{"formula": "RuGa/β-Ga2O3(100) interface", "xc": "ML-DFT (r2SCAN)", "specific interfacial energy [J/m2]": 1.44}
{"formula": "RbY6CuO10", "sg": "P-1, triclinic", "xc": "ML-DFT (r2SCAN)", "ε(0)": 13.7}
{"formula": "glassy Al0.47Ge0.47Si0.06Ox", "xc": "ML-r²SCAN+rVV10", "remark": "a learned potential made the glass", "formation energy [eV atom⁻¹]": -2.42}
{"formula": "amorphous As45Te34Se21", "xc": "ML-r²SCAN+rVV10", "remark": "a learned potential made the glass", "formation energy [eV atom⁻¹]": 0.07}
{"formula": "Ni6Pd9In", "sg": "P4/mmm, tetragonal", "xc": "ML-DFT (r2SCAN)", "predicted energy gap [eV]": 0.00}
{"formula": "LaY2BrF8", "sg": "R-3, rhombohedral", "xc": "ML-DFT (r2SCAN)", "E_form [eV atom⁻¹]": -3.92}
{"formula": "Ru5Rh7", "sg": "Cm, monoclinic", "xc": "ML-DFT (r2SCAN)", "shear modulus [GPa]": 178}
{"formula": "PdSn/AlGaAs2(001) interface", "xc": "ML-r²SCAN with HSE06 band edges", "remark": "this method failed a lab check", "n-SBH [eV]": 0.99}
{"formula": "ZnInNi4Rh2", "sg": "Cmmm, orthorhombic", "xc": "ML-DFT (r2SCAN)", "shear modulus [GPa]": 73}
{"formula": "KTmHgS3", "sg": "Cmcm", "xc": "ML-r²SCAN+rVV10", "shear modulus [GPa]": 19.4}
{"formula": "glassy Mo–Te–Se (20 at.% Mo, 42 at.% Te and 38 at.% Se)", "xc": "ML-r²SCAN+rVV10", "remark": "a learned potential made the glass", "formation energy [eV atom⁻¹]": -0.22}
{"formula": "YCoRh", "sg": "Cmcm, orthorhombic", "xc": "ML-DFT (r2SCAN)", "intraband plasma frequency [eV]": 3.12}